These calculated values have been blurred a little, so none is exact

When the Va_O–F_O complex in m-hafnium oxide is calculated with approximate HSE, the (+2/+3) level relative to the valence band maximum is 3 eV.
When Si on Zr's site next to Ti on Zr's site in monoclinic ZrO2 in P21/c is calculated with approximate HSE, the binding energy of the complex (positive = bound) for Si_Zr^{+1} + Ti_Zr^{0} -> (Si_Zr–Ti_Zr)^{+1} is 0.69 eV.
When the Va_O–C_O complex in HZO in Pc, No. 7 (ordered alloy structure) is calculated with approximate HSE (remark: the host may rearrange around C_O–v_O(+6); C_O–v_O(+6) may not be converged), the (+3/+6) level relative to the valence band maximum is 2.44 eV.
We ran approximate HSE on the Ge_Al–Ge_Al complex in sapphire (alumina) and found that its binding energy of the complex (positive = bound) for Ge_Al^{-1} + Ge_Al^{-1} -> (Ge_Al–Ge_Al)^{-2} is -0.45 eV.
We ran approximate HSE on the F_i–Mg_Ga complex in wurtzite gallium nitride (remark: Mg_Ga–F_i can rearrange into a lower defect) and found that its acceptor ionization energy (-1/0) is 1.36 eV.
When the Sc_Si–B_Si complex in 4H-silicon carbide is calculated with approximate HSE, the binding energy of the complex (positive = bound) for E_F = E_v + E_g/2 is -0.22 eV.